Neural-network predictions (not calculations):

V6Cu35Sn7SbP15 [P-6m2] | ML-r²SCAN | 633 nm reflectance: 56.3 %